Machine-learning estimates, not calculations

With ML-predicted r2SCAN+rVV10, we obtain for the ScB2(0001) [P6/mmm]/SrGa4O7(100) [C2/c] interface (remark: this method failed a lab check: work of separation) a work of interfacial separation of 3.8 J/m^2.

Calculations on the Y2C(0001) [R-3m]/NaF(100) [Fm-3m] interface with ML-predicted r2SCAN+rVV10 (remark: this method failed a lab check: work of separation) yield a work of interfacial separation of 0.42 J/m^2.

Calculations on the NbRh3(100) [Pm-3m]/IrAs3(100) [Im-3] interface with ML-predicted r2SCAN+rVV10 (remark: this method failed a lab check: work of separation) yield a work of interfacial separation of 3.31 J/m^2.

Calculations on Fm-3m Au(111) on Pm-3m LaPd3(111) with ML-predicted r2SCAN+rVV10 yield a work of interfacial separation of 2.76 J/m^2.